Formula & Space group & Method & Predicted bandgap [eV] \\
\hline
rhombohedral KRb₂Y₂GaO₆ & #160 & an ML model of an optimally tuned hybrid with spin-orbit coupling & 5.73 \\
triclinic HfPb₃O₈ & #1 & ML-HSE06 & 1.44 \\